Estimated by a model fitted to DFT

Calculations on the La–P complex ($\mathrm{La_{In}}$–$\mathrm{P_{In}}$) in CuAu-type InGaAs$_2$ (an ordered alloy) with ML-estimated HSE06 (remark: shallow levels aren't counted) yield a (+/0) charge transition level above the VBM of 0.53 eV.